Rough figures, taken from calculations and perturbed at random

monoclinic hafnium oxide (space group No. 14), complex formed by S on the O site and Ca on the Hf site (SO–CaHf); approximate DFT-HSE06 (remark: Ca_Hf–S_O(+4) may not be converged; the host may rearrange around Ca_Hf(0)); binding energy E<sub>b</sub> (positive if bound) for Ca<sub>Hf</sub><sup>0</sup> + S<sub>O</sub><sup>4+</sup> -> (Ca<sub>Hf</sub>-S<sub>O</sub>)<sup>4+</sup> 3.18 eV